Properties predicted by machine learning for materials that may not exist.

crystal & space group & system & method & result \\
\hline
InGe7Pd7S15 & C2 & (11-1) surface & ML-RPBE & RPBE-calculated nitrogen adsorption energy ΔE_N* 1.4 eV \\
orthorhombic Sc$_2$Nb$_3$Ge$_3$(011) surface & Amm2, no. 38 & - & ML-RPBE & RPBE-calculated hydrogen adsorption energy ΔE_H* -1.1 eV \\
cubic ZrB$_{12}$(331) surface & Fm$\bar{3}$m, no. 225 & - & ML-RPBE & RPBE-calculated oxygen adsorption energy ΔE_O* -1.3 eV \\
orthorhombic LiTe$_3$As$_5$Se$_5$(010) surface & Pmc2$_1$, no. 26 & - & ML-RPBE & RPBE-calculated hydrogen adsorption energy ΔE_H* 0.5 eV \\